Estimated by a model fitted to DFT

Compound; System; Theory; Migration barrier [eV]
4H-SiC; Cr_Si with a neighbouring V_Si, q = +1; ML-predicted r2SCAN; 5.38